Rough figures, taken from calculations and perturbed at random.

We consider Be incorporated on Al or In sites at the In<sub>0.5</sub>Al<sub>0.5</sub>As/InP(001) heterojunction interface (at a coverage of 1.43 × 10¹⁴ atoms cm⁻²), for which the approximate DFT (r2SCAN) energy to transfer the dopant from the InP interior to the interface is about -0.2 eV.
The approximate DFT (r2SCAN) number for the lowest energy found at a separation of 3.74 Å relative to the nearest-neighbor pair (charge state +1) of a vacancy on the N sublattice complexed with a Li-for-Ga substitution in wurtzite gallium nitride (P6<sub>3</sub>mc) is 1.18 eV.
According to approximate hybrid DFT (HSE06), the binding energy of the complex (energy released on pairing) for neutral pair from neutral constituents for a vacancy on the O sublattice complexed with a Nb-for-Zr substitution in baddeleyite (zirconia) equals 0.82 eV.
The φ<sub>Bn</sub> that approximate r2SCAN+rVV10 with HSE06 band edges assigns to Pb(111)/MgF<sub>2</sub>(100) (rutile structure) is 1.5 eV.
Estimated φ<sub>Bn</sub> for HfRu on ZnTe(001) (remark: this method failed its lab check) (approximate r2SCAN with HSE06 band edges): about 0.9 eV.
Here the E<sub>CBM</sub> - E(1-/2-) for a Ca-for-Hf substitution complexed with a Ca-for-Hf substitution in monoclinic hafnium oxide (P2<sub>1</sub>/c) (remark: the host may rearrange around Ca_Hf–Ca_Hf(-1); the host may rearrange around Ca_Hf–Ca_Hf(-2)) is given by approximate hybrid DFT (HSE06) as 4.41 eV.
